Estimated by a model fitted to DFT

surrogate r2SCAN gives the +3 state of Pd atom at an interstitial site in YF3 (space group Pnma) (orthorhombic) a kinetic barrier to long-range diffusion of 2.14 eV.
ML-r2SCAN gives Sb on interstitial sites, q = +1 in In2O3 (space group Ia-3) (bixbyite) a migration enthalpy of 1.11 eV.
ML-HSE06 gives the oxygen vacancy paired with an extra, interstitial cobalt atom in bromellite (BeO) a fixed-charge binding energy (q = +1) of 1.75 eV.
surrogate HSE06 gives the Ga_Zr-W_Zr pair in monoclinic ZrO2 a fixed-charge binding energy (q = +1) of 0.74 eV.
estimated HSE06 gives Li on Cu's site next to interstitial Cl in cuprite Cu2O a defect-pair binding energy for Li_Cu(0) + Cl_i(0) → Li_Cu–Cl_i(0) of 0.52 eV.
surrogate HSE06 predicts that S occupying one Se site with Mo on the Zn sublattice as its nearest neighbour in cubic ZnSe has a fixed-charge binding energy (q = +2) of 0.17 eV.
estimated r2SCAN predicts that Cl_P–V_P pair [-1] in zinc-blende InP has a diffusion barrier of 2.26 eV.
ML-estimated HSE06 predicts that Ge on In's site next to Re on In's site in In0.5Ga0.5As, with In and Ga in alternate (001) planes (the real alloy is mostly random) has an association energy for Ge_In(+1) + Re_In(0) → Ge_In–Re_In(+1) of -0.03 eV.
surrogate HSE06 gives a nearest-neighbor pair of an extra, interstitial F atom and a vacant N site in BN (space group F-43m) a binding energy (positive if they attract) (v_N(-1) + F_i(-1) → v_N–F_i(-2)) of 1.76 eV.
ML-r2SCAN gives the +3 state of the Ta interstitial in zircon, ZrSiO4 an activation energy for migration of 0.99 eV.
surrogate HSE06 gives a Fe_i interstitial beside S at a C site in 4H-SiC (remark: shallow levels aren't counted) a transition level above valence band (+3/+2) of 0.74 eV.
ML-HSE06 predicts that Ga-site Ta with an adjacent Ga vacancy in the -2 charge state in zinc-blende GaAs has an energy barrier for diffusion (excluding formation) of 2.09 eV.
ML-HSE06 predicts that Li at an interstitial site adjacent to Ti substituting for Ge in α-quartz GeO2 (space group P3121) (remark: shallow levels aren't counted) has a transition level above valence band (+1/-1) of 4.82 eV.
estimated HSE06 predicts that a Mn atom occupying a Hf site paired with Sc substituting for Hf in HfZrO4 (space group Pc) (an ordered alloy) has a pair binding energy for a Fermi level at mid-gap of -0.07 eV.
surrogate HSE06 predicts that the Ga_Al-V_As complex in zinc-blende AlAs has a charge-conserving binding energy for Ga_Al(0) + v_As(0) → Ga_Al–v_As(0) of 0.55 eV.
estimated r2SCAN predicts that interstitially diffusing Mn in the +3 charge state in HfSiO4 (space group I41/amd) (zircon-type) has a migration energy of 0.72 eV.
ML-HSE06 gives Be on the Si sublattice and the Sn_Si substitutional defect on neighbouring sites in α-quartz SiO2 a binding energy for Be_Si(0) + Sn_Si(0) → Be_Si–Sn_Si(0) of 0.82 eV.
estimated HSE06 predicts that La on the Mg sublattice and Sc at a site normally held by Mg on neighbouring sites in MgO (space group Fm-3m) has a pair binding energy for a Fermi level at the conduction band's bottom of 0.62 eV.
ML-predicted HSE06 predicts that one Be atom in place of a host Al atom next to Be at a site normally held by Al in alpha-Al2O3 (space group R-3c) has an energy gain upon Be_Al(+1) + Be_Al(+1) → Be_Al–Be_Al(+2) of 0.71 eV.
estimated HSE06 gives selenium in place of one sulfur atom beside rhenium substituting for tungsten in tungstenite (WS2) (space group P63/mmc) a binding energy (positive if they attract) (Re_W(+1) + Se_S(0) → Re_W–Se_S(+1)) of -0.11 eV.
ML-HSE06 predicts that N substituting for O next to substitutional Lu on the Hf site in monoclinic HfO2 (remark: shallow levels aren't counted) has a +1/-2 thermodynamic level (from VBM) of 2.08 eV.
estimated HSE06 gives Cu on the Ga site paired with Ge at a Ga site in wurtzite GaN (space group P63mc) a defect-pair binding energy for Cu_Ga(-1) + Ge_Ga(+1) → Cu_Ga–Ge_Ga(0) of 0.56 eV.
surrogate HSE06 gives a single Li interstitial and S at a site normally held by O side by side in bixbyite Y2O3 (remark: shallow levels aren't counted) a transition level above valence band (0/-1) of 5.35 eV.
ML-predicted HSE06 predicts that a single Sn atom replacing La and W substituting for La on neighbouring sites in hexagonal La2O3 (remark: shallow levels aren't counted) has a transition level below conduction band (-2/-3) of 0.57 eV.
surrogate HSE06 gives a nearest-neighbor pair of an O_i interstitial and an O interstitial in germanium a binding energy with the Fermi level at mid-gap of 0.6 eV.
ML-estimated HSE06 gives the Nb_Ga-Y_Ga pair in beta-Ga2O3 (space group C2/m) (remark: shallow levels aren't counted) a ε(+1/0) − E_V of 3.58 eV.
ML-predicted r2SCAN gives the -6 state of the Be_Ti–V_Ti complex in TiO2 (rutile) a migration barrier of 1.48 eV.
ML-predicted HSE06 predicts that interstitial O with one P atom in place of a host C atom as its nearest neighbour in diamond (C) has a binding energy (positive if they attract) (Fermi level at the conduction band's bottom) of 2.75 eV.
ML-HSE06 gives Pt on Si's site next to interstitial Si in silicon (remark: shallow levels aren't counted) a +2/+1 level relative to the VBM of 0.23 eV.
estimated HSE06 gives the Fe_Al-In_Al pair in wurtzite AlN a complex binding energy, Fe_Al(+1) + In_Al(0) → Fe_Al–In_Al(+1) of 0.04 eV.
estimated HSE06 gives Sb on the Sn sublattice directly beside W substituting for Sn in rutile SnO2 a binding energy (positive if they attract) (Sb_Sn(+1) + W_Sn(+1) → Sb_Sn–W_Sn(+2)) of -0.33 eV.
ML-estimated HSE06 gives the nearest-neighbour pair of Fe on the Sn sublattice and an extra H atom between lattice sites in romarchite (SnO) a pair binding energy (Fe_Sn(0) + H_i(+1) → Fe_Sn–H_i(+1)) of 0.31 eV.